Surrogate-model predictions

β-Si3N4, Sr_Si substitutional defect and the Zr-on-Si substitution on neighbouring sites by surrogate HSE06 → reaction energy gain for Sr_Si(-2) + Zr_Si(0) → Sr_Si–Zr_Si(-2) 0.3 eV
zinc-blende SiGe, pair made of a Se-for-Ge substitution and a vanadium-for-Ge substitution, atomically ordered alloy by ML-HSE06 → E$_b$ ((Se$_{Ge}$-vanadium$_{Ge}$)′ from Se$_{Ge}^{×}$ + vanadium$_{Ge}$′, energy released on pairing) 0.36 eV